Machine-learning estimates, not calculations

{"formula": "ferroelectric orthorhombic HfO2", "case": "Be_{Hf}-W_{Hf} associate", "xc": "ML-estimated HSE", "remark": "shallow levels aren't counted", "(0/1−) acceptor level above the valence band [eV]": 3.52}